Approximate values from a learned model for possibly hypothetical materials (not calculations)

Formula & Space group & Theory & Remark & Predicted bandgap energy [eV] \\
\hline
Ca$_{13}$Sm$_{2}$FeSi$_{3}$S$_{11}$ & R-3m, No. 166 & ML-r2SCAN meta-GGA & 4f levels left out & 0.13 \\
Ba$_{3}$Sr$_{3}$Mn$_{4}$Cr$_{2}$O$_{18}$ & P321, No. 150 & ML-r2SCAN meta-GGA & - & 0.40 \\
Cr2Ni5Ru & Immm & ML-r2SCAN meta-GGA & - & 0.00 \\
KAlP2S7 & C2 & ML-r2SCAN meta-GGA & - & 2.80 \\
La$_{2}$ScTiN$_{2}$ & C2, No. 5 & ML-r2SCAN meta-GGA & - & 0.00 \\
Sc$_{8}$Te & I4/mmm, No. 139 & ML-r2SCAN meta-GGA & - & 0.00 \\
Ba$_{2}$Co$_{2}$Sn$_{5}$Ge$_{5}$ & P2$_{1}$/c, No. 14 & ML-DFT (PBEsol) & - & 0.00 \\
PCu & P63/mmc & ML-r²SCAN+rVV10 & - & 0.00 \\